compound & theory & remark & Schottky barrier to the conduction band [eV] \\
\hline
Ru(0001)/MoSi2N4 monolayer contact & ML-r²SCAN+rVV10 with HSE06 band edges & this method failed a lab check & 0.3 \\
Tl(0001)/HfSe2 monolayer contact & ML-r²SCAN+rVV10 with HSE06 band edges & this method failed a lab check & 0.2 \\
PdBi2/PdSe2 monolayer contact & ML-r²SCAN+rVV10 with HSE06 band edges & this method failed a lab check & 0.6 \\
NiSi2(110)/GaTe monolayer contact & ML-r²SCAN+rVV10 with HSE06 band edges & this method failed a lab check & 0.9 \\
ZrTe2/GaSe monolayer contact & ML-r²SCAN+rVV10 with HSE06 band edges & this method failed a lab check & 1.6 \\
Au(100)/ZrS3 monolayer contact & ML-r²SCAN+rVV10 with HSE06 band edges & this method failed a lab check & 0.2 \\
VN(100)/MoSSe monolayer (S side down) contact & ML-r²SCAN+rVV10 with HSE06 band edges & this method failed a lab check & 0.2 \\
Ir(100)/MoSi2N4 monolayer contact & ML-r²SCAN+rVV10 with HSE06 band edges & this method failed a lab check & 1.3 \\
Zn(0001)/PtSe2 monolayer contact & ML-r²SCAN+rVV10 with HSE06 band edges & this method failed a lab check & 0.6 \\
Ag(100)/HfS2 monolayer contact & ML-r²SCAN+rVV10 with HSE06 band edges & this method failed a lab check & 0.3 \\
ZrSiSe/PtTe2 monolayer contact & ML-r²SCAN+rVV10 with HSE06 band edges & this method failed a lab check & 0.9 \\
W(110)/WSi2N4 monolayer contact & ML-r²SCAN+rVV10 with HSE06 band edges & this method failed a lab check & 1.1 \\
Ir(100)/antimonene monolayer contact & ML-r²SCAN+rVV10 with HSE06 band edges & this method failed a lab check & 1.0 \\
Au(111)/HfSe2 monolayer contact & ML-r²SCAN+rVV10 with HSE06 band edges & this method failed a lab check & 0.2 \\
Ti2CCl2/α-In2Se3 monolayer (octahedral In down) contact & ML-r²SCAN+rVV10 with HSE06 band edges & this method failed a lab check & -0.1 \\
1T-TaSe2/SnO monolayer contact & ML-r²SCAN+rVV10 with HSE06 band edges & this method failed a lab check & 2.7 \\
monolayer α-In2Se3 (tetrahedral In down) on Mg(10-10) & ML-r²SCAN+rVV10 with HSE06 band edges & this method failed a lab check & 0.0 \\
Au(111)/GaSe monolayer contact & ML-r²SCAN+rVV10 with HSE06 band edges & this method failed a lab check & 1.0 \\
Au(100)/BiOCl monolayer contact & ML-r²SCAN+rVV10 with HSE06 band edges & this method failed a lab check & 0.0 \\
NbN(100)/h-BN monolayer contact & ML-r²SCAN+rVV10 with HSE06 band edges & this method failed a lab check & 1.3 \\
Hf(10-10)/WSe2 monolayer contact & ML-r²SCAN+rVV10 with HSE06 band edges & this method failed a lab check & 0.8 \\
Cu3Au(111)/Sb2Te3 monolayer contact & ML-r²SCAN+rVV10 with HSE06 band edges & this method failed a lab check & -0.3 \\
IrO2(110)/ZrSe2 monolayer contact & ML-r²SCAN+rVV10 with HSE06 band edges & this method failed a lab check & 0.7 \\
Ti(0001)/MoSSe monolayer (S side down) contact & ML-r²SCAN+rVV10 with HSE06 band edges & this method failed a lab check & 0.8 \\
HfSiS/TiS3 monolayer contact & ML-r²SCAN+rVV10 with HSE06 band edges & this method failed a lab check & 0.3 \\
monolayer HfSe2 on Ru(0001) & ML-r²SCAN+rVV10 with HSE06 band edges & this method failed a lab check & 0.3 \\
Au(110)/WSSe monolayer (Se side down) contact & ML-r²SCAN+rVV10 with HSE06 band edges & this method failed a lab check & 0.9 \\
monolayer WS2 on VS2 & ML-r²SCAN+rVV10 with HSE06 band edges & this method failed a lab check & 1.7 \\
Rh(111)/HfS2 monolayer contact & ML-r²SCAN+rVV10 with HSE06 band edges & this method failed a lab check & 0.6 \\
monolayer ZrNCl on Sn(100) & ML-r²SCAN+rVV10 with HSE06 band edges & this method failed a lab check & 0.2 \\
NiTe2/BiOI monolayer contact & ML-r²SCAN+rVV10 with HSE06 band edges & this method failed a lab check & -0.1 \\
Mg(10-10)/SnO monolayer contact & ML-r²SCAN+rVV10 with HSE06 band edges & this method failed a lab check & 1.5 \\